crystal & space group & theory & result \\
\hline
TlCaSbBr6 & P312 & ML-r2SCAN+rVV10 & estimated minimum direct energy gap 2.9 eV \\
CH6F6O5 & P-1 & ML-r2SCAN+rVV10 & band gap pressure coefficient 82 meV/GPa \\